Q: What does ML-DFT (r2SCAN) give for a BaNi gate electrode on ZrO2 (remark: a learned potential made the glass)?
A: The W_sep (unrelaxed) is 2.40 J m⁻².

Q: What does ML-DFT (r2SCAN) give for the V2NH(10-14) surface (R-3m)?
A: The work function φ is 3.55 eV.